Learned estimates of DFT results for real and hypothetical materials (not calculations)

ML-r2SCAN gives PtGa2 on Si(001), with segregated S an interface energy of 0.64 J/m².